Machine-learning estimates, not calculations

Formula	Theory	Remark	Work per unit area to separate the interface into two free surfaces [J/m2]
I41/amd WB(001) on Fm-3m Cu(100)	surrogate r²SCAN+rVV10	-	3.95
B2 TbMg (111)/hexagonal Sm (0001) junction	surrogate r²SCAN+rVV10	-	1.57
P-62m TaN(10-10) on Pm-3m PrB6(111)	surrogate r²SCAN+rVV10	-	3.33
hexagonal Sr (10-11)/hexagonal NiSb (10-10) junction	surrogate r²SCAN+rVV10	-	2.06
R-3m Ti8C5(01-15) on F-43m CuI(110)	surrogate r²SCAN+rVV10	this method failed a lab check: work of separation	1.48
NaCl-type TbTe (100)/tetragonal Mo<sub>3</sub>B<sub>2</sub> (100) junction	surrogate r²SCAN+rVV10	-	2.45
α-Al (110)/trigonal Rb<sub>2</sub>PtC<sub>2</sub> (10-10) junction	surrogate r²SCAN+rVV10	this method failed a lab check: work of separation	0.34
Pm-3m LuMg(110) on Fm-3m MnS(100)	surrogate r²SCAN+rVV10	this method failed a lab check: work of separation	1.56